Estimates for ideal, clean interfaces

crystal  theory  remark  work of separation [J/m²]
Fm-3m PrN(100) on P-43m Cu3NbS4(110)  ML-estimated r2SCAN+rVV10  -  0.98
PtSn2 (111)/TiN (100) interface  ML-estimated r2SCAN+rVV10  -  0.91
Co2Si (001)/Hf3Si2 (110) interface  ML-estimated r2SCAN+rVV10  -  5.06
cubic SrZrO3 (110)/MgSiAs2 (101) interface  ML-estimated r2SCAN+rVV10  -  1.14
Cmcm TiSi2(001) on P2/c InTaO4(11-1)  ML-estimated r2SCAN+rVV10  this method failed a lab check: work of separation  1.4
RhTe (10-10)/HgCdO2 (100) interface  ML-estimated r2SCAN+rVV10  this method failed a lab check: work of separation  0.45
Ru7B3 (11-20)/BaHBr (001) interface  ML-estimated r2SCAN+rVV10  this method failed a lab check: work of separation  0.85
TiSe (10-10)/PbTe (111) interface  ML-estimated r2SCAN+rVV10  this method failed a lab check: work of separation  0.29
PtO2 (010)/Sm2O2S (0001) interface  ML-estimated r2SCAN+rVV10  -  2.04
TmIn3 (111)/WSe2 (0001) interface  ML-estimated r2SCAN+rVV10  this method failed a lab check: work of separation  0.55
FePd (001)/YOF (0001) interface  ML-estimated r2SCAN+rVV10  this method failed a lab check: work of separation  0.99
Si2N2O (110)/Cr2O3 (01-12) interface  ML-estimated r2SCAN+rVV10  -  2.99
Fm-3m La(110) on I4/mcm Ir3Si(110)  ML-estimated r2SCAN+rVV10  -  4.48
TmTl (100)/B6O (01-12) interface  ML-estimated r2SCAN+rVV10  this method failed a lab check: work of separation  3.86
C2/c SnNb2O6(100) on Fm-3m PrN(100)  ML-estimated r2SCAN+rVV10  -  0.75
SrMg2As2 (0001)/LaCuO2 (11-20) interface  ML-estimated r2SCAN+rVV10  -  0.91